Machine-learning estimates, not calculations

monoclinic hafnium oxide, C–Cd complex (CO–CdHf) by surrogate HSE06 hybrid DFT (remark: shallow levels aren't counted) => acceptor level (1-/0) above Ev 3.49 eV